Machine-learning estimates, not calculations

We ran estimated r2SCAN+rVV10 on the B2 ErMg(100)/orthorhombic LiC(011) interface (remark: this method failed a lab check: work of separation) and found that its work of separation is 1.34 J m⁻².
We ran estimated r2SCAN+rVV10 on the half-Heusler ThNiSn(100)/cubic carbon(111) interface and found that its work of separation is 3.97 J m⁻².